Wherever a method is named below, the value is a machine-learned estimate of what it would give, not a calculation or measurement. Some random noise has been added.

In the ML-predicted HSE06 description of WS2 (P63/mmc) with an extra Fe atom between lattice sites sitting right next to one Zn atom in an interstitial position (remark: all defects neutral), the binding energy is 1.40 eV.
We report the ML-predicted HSE06 binding energy (drop in energy from two distant neutral defects to one neutral pair) for the H_O substitutional defect immediately neighbouring Cd on the La sublattice in La2O3 (P-3m1) as 1.3 eV.
For the solute segregation energy (energy with the dopant at its preferred interface site less that with it in the semiconductor) of the Rh/Ge(110) heterointerface hosting C substituting for Ge (remark: an idealized interface), ML-predicted r2SCAN yields about -0.52 eV.
For a system consisting of interstitial H in the interfacial region of VGe2/SiGe(110) (remark: an idealized interface), the ML-predicted r2SCAN best-site segregation energy is -1.4 eV.
Method: ML-predicted r2SCAN; property: segregation energy (energy change on moving the dopant from inside the semiconductor to its most stable interface site); structure: the Mg_Si substitutional defect where IrSn2 meets SiGe(001) (remark: an idealized interface); value: -2.94 eV.
The ML-predicted HSE06 number for the defect binding energy (pair and separate parts all uncharged, positive means bound) of the nearest-neighbour configuration of the C_i defect and the Al_Ge substitutional defect in Ge is 1.34 eV.
What does ML-predicted r2SCAN give for the solute segregation energy (energy with the dopant at its preferred interface site less that with it in the semiconductor) of Sn occupying one Ge site at the buried interface of FeGe (FeSi type)-covered Ge(110) (remark: an idealized interface)? -0.5 eV.
Checked the ML-predicted r2SCAN relaxed adhesion energy (work per area to split the interface, minimized over which surface keeps the impurity) for a layer of Os(0001) on a substrate of ZnO(10-10) (wurtzite structure) with an amount of O equivalent to 0.62 ML sandwiched between them (remark: not checked against measurements) and got 0.1 J/m².
For the first-neighbour pair formed by the Ba-on-La substitution and one O atom in an interstitial position in LaAlO3, ML-predicted HSE06 gives the neutral-pair binding energy as 0.3 eV.
Modelling the W interstitial at the Si(001) face beneath a layer of alpha-FeSi2 (remark: an idealized interface) with ML-predicted r2SCAN, one finds that the bulk-to-interface transfer energy (dopant energy at the best interface site minus that in the semiconductor) is about -2.6 eV.
Note that the ML-predicted r2SCAN+rVV10 relaxed adhesion energy (work per area to split the interface, minimized over which surface keeps the impurity) for TiAl(101) bonded to TaN-ended Ta2N(11-21) (ε-Fe2N structure) with Al impurities at 8.8e14 cm⁻² in between (remark: this method has passed no lab check, and failed one on pairs that react) is 3.03 J/m².
In ML-predicted r2SCAN, the interface segregation energy (referenced to the dopant inside the semiconductor, negative if the best interface site attracts it) associated with Al occupying one Si site placed at the amorphous Ti0.8Si0.2O2-on-SiGe(001) interface (remark: an idealized interface; a learned potential made the glass) is -0.9 eV.
The predicted minimum segregation energy (interface minus semiconductor interior, at the most favourable site) for substitutional N on the Ge site at an interface site in the ZrGe/Ge(111) stack (remark: an idealized interface), using ML-predicted r2SCAN, is -3.59 eV.
When Zn occupying one Si site at the boundary between Si(110) and a film of ScNi2Ga (relaxed from COD 1523490) (remark: an idealized interface) is treated with ML-predicted r2SCAN, the interfacial segregation energy (energy at the preferred interface site, taking the semiconductor interior as zero) is about -1.86 eV.
When the Ag(001)/rhombohedral MoB2-type MoB2(10-14) boundary decorated with 1/3 ML of O (remark: not checked against measurements) is treated with ML-predicted r2SCAN, the work of separation (relaxed, with the impurity staying on whichever surface gives the lower energy) is 0.7 J/m2.
For the stepwise interstitial binding energy for the complex formed when one Co atom in an interstitial position joins the dopant-decorated vacancy Bi2V in silicon (remark: all defects neutral), the ML-predicted HSE06 value is 1.82 eV.
